Surrogate-model predictions

ML-r2SCAN+rVV10 gives cubic LiBr(100) covered by cubic Ag$_3$PO$_4$(110) an interfacial work of separation of 0.57 J m-2.